Estimated by a model fitted to DFT

ML-r2SCAN+rVV10 run on YAg (110)/PtAs2 (100) (remark: this method failed a lab check: work of separation) finished: work of separation = 2.63 J/m²
ML-r2SCAN+rVV10 run on PbWO4 (101) (scheelite type) with an Au (111) overlayer (remark: this method failed a lab check: a work of adhesion's change between two substrates) finished: work of separation = 0.56 J/m²
ML-r2SCAN+rVV10 run on Hf2Ge (112)/Co2Si (001) finished: work of separation = 3.95 J/m²
ML-r2SCAN+rVV10 run on Pm-3m LaMg(100) on P63/mmc Hf3Al3C5(0001) finished: work of separation = 2.34 J/m²
ML-r2SCAN+rVV10 run on PrCd (111)/RuAs2 (010) (remark: this method failed a lab check: work of separation) finished: work of separation = 2.75 J/m²
ML-r2SCAN+rVV10 run on PdTe2 (0001)/BAs (111)A (remark: this method failed a lab check: work of separation) finished: work of separation = 0.46 J/m²
ML-r2SCAN+rVV10 run on Cd (10-11)/CaSe (100) (remark: this method failed a lab check: work of separation) finished: work of separation = 0.52 J/m²
ML-r2SCAN+rVV10 run on Ta5Si3 (110)/Pd2Ge (11-21) finished: work of separation = 3.88 J/m²
ML-r2SCAN+rVV10 run on I4/mmm Pt2Si(112) on Pmmn Cu3Sn(001) finished: work of separation = 2.18 J/m²
ML-r2SCAN+rVV10 run on InP (110)/Ca2Ga2O5 (010) finished: work of separation = 0.9 J/m²
ML-r2SCAN+rVV10 run on RuAl (100)/ScF3 (100) (remark: this method failed a lab check: work of separation) finished: work of separation = 0.8 J/m²
ML-r2SCAN+rVV10 run on LuMg (110)/Ag (111) finished: work of separation = 2.43 J/m²